Machine-learning estimates, not calculations

cubic ruthenium aluminide (100) with an orthorhombic diniobium carbide (201) overlayer by estimated r²SCAN+rVV10 → work of separation W_sep 6.32 J/m2
orthorhombic indium oxyfluoride (101) with a cubic cuprous oxide (110) overlayer by estimated r²SCAN+rVV10 → work of separation W_sep 0.87 J/m2